* SrNi3O8 [P21/m], at 300 K: ML-r²SCAN+U lattice thermal conductivity κ_pure of isotopically pure material 8 W m⁻¹ K⁻¹
* β-AlIn0.25Ga0.75O3–β-(In0.125Ga0.875)2O3 heterointerface (substrate: β-Ga2O3(010)): an ML model of a dielectric-dependent hybrid+SOC (remark: this method failed a lab check) VBM of β-AlIn0.25Ga0.75O3 relative to β-In0.25Ga1.75O3 0.0 eV
* scandium manganese carbide Sc3MnC3 [R-3m, rhombohedral], (10-14) face: ML-DFT-PBEsol surface energy per unit area 1.7 J/m2
* bismuth copper titanium oxide BiCuTiO4 [Pca21, orthorhombic], calculated at 300 K: ML-r²SCAN+rVV10 lattice thermal conductivity κ_pure of isotopically pure material 2.0 W m⁻¹ K⁻¹